Approximate values: calculated results with some random noise added.

Approximate HSE06 hybrid DFT puts the segregation energy (from the interior of AlN) for Sn in place of Al or Ga at the interface of AlN on GaN(0001) (2.85×10¹⁴ per cm²) at -0.3 eV.
Here the segregation energy (from the interior of Si) for Mg_Ge or Mg_Si at the Si0.75Ge0.25/Si(001) interface (0.84×10¹⁴ per cm²) (remark: the alloy is an ordered stand-in) is given by approximate r2SCAN meta-GGA as -0.22 eV.
Turning to substitutional Si on the Ga or In site at the In0.25Ga0.75As/GaAs(001) heterointerface (1.56×10¹⁴ per cm²), the approximate r2SCAN meta-GGA segregation energy (from the interior of GaAs) amounts to 0.0 eV.
Checked the approximate r2SCAN meta-GGA segregation energy (from the interior of Ge) for interstitial copper at the interface of germanium grown on (111)-oriented silicon (1.95×10¹⁴ per cm²) (remark: another sort of site lies lower) and got about -0.57 eV.
The predicted segregation energy (from the interior of Ge) for substitutional N on the Ge site at the GaAs/Ge(001) interface (1.55×10¹⁴ per cm²), using approximate HSE06 hybrid DFT, is about -0.43 eV.
In the approximate r2SCAN meta-GGA description of Cd in place of Al or Ga at the interface of AlAs on GaAs(001) (0.78×10¹⁴ per cm²), the segregation energy (from the interior of GaAs) is -0.04 eV.
For interstitial oxygen at the interface of germanium grown on (110)-oriented silicon (1.59×10¹⁴ per cm²), the segregation energy (from the interior of Ge) at the approximate r2SCAN meta-GGA level of theory is about -1.63 eV.
The value we adopt for the approximate r2SCAN meta-GGA segregation energy (from the interior of In0.5Ga0.5P) of Mg replacing Al, Ga or In at the interface of In0.5Al0.5P grown on (001) In0.5Ga0.5P (1.55×10¹⁴ per cm²) is about -0.01 eV.
We report the approximate HSE06 hybrid DFT segregation energy (from the interior of GaSb) for the InAs/GaSb(001) heterojunction with an interfacial Sc_Ga defect (1.33×10¹⁴ per cm²) as about -0.02 eV.
Approximate r2SCAN meta-GGA | Sn in place of Ge or Si at the interface of Si0.5Ge0.5 on Si(110) (0.6×10¹⁴ per cm²) (remark: the alloy is an ordered stand-in) | segregation energy (from the interior of Si) | 0.02 eV
Applied to substitutional B on the Al or Ga site at the AlN/GaN(0001) heterointerface (0.71×10¹⁴ per cm²), approximate r2SCAN meta-GGA gives the segregation energy (from the interior of GaN) as 0.0 eV.
Note that the approximate HSE06 hybrid DFT segregation energy (from the interior of Ge) for the Ge/Si0.25Ge0.75(001) heterojunction with H incorporated interstitially at the interface (1.59×10¹⁴ per cm²) (remark: the alloy is an ordered stand-in) is about -0.04 eV.
When substitutional In on the Al or Ga site at the AlN/GaN(0001) heterointerface (2.85×10¹⁴ per cm²) is treated with approximate HSE06 hybrid DFT, the segregation energy (from the interior of AlN) is about -0.07 eV.
The approximate HSE06 hybrid DFT data give the segregation energy (from the interior of In0.5Al0.5As) for Mn replacing Al, Ga or In at the interface of In0.5Al0.5As grown on (001) In0.5Ga0.5As (1.44×10¹⁴ per cm²) as -0.05 eV.
In this work, the segregation energy (from the interior of Si0.75Ge0.25) for Ga_Ge or Ga_Si at the Si0.75Ge0.25/Si(110) interface (0.6×10¹⁴ per cm²) (remark: the alloy is an ordered stand-in) at the approximate r2SCAN meta-GGA level is -0.01 eV.
In approximate r2SCAN meta-GGA, the segregation energy (from the interior of GaN) associated with substitutional Cd on the Ga or In site at the In0.25Ga0.75N/GaN(0001) heterointerface (2.85×10¹⁴ per cm²) (remark: a nearly equal site gives another shift) is about -0.1 eV.
The segregation energy (from the interior of Si) for Sn_Ge or Sn_Si at the Si0.5Ge0.5/Si(001) interface (0.84×10¹⁴ per cm²) (remark: the alloy is an ordered stand-in), according to approximate r2SCAN meta-GGA, is -0.03 eV.
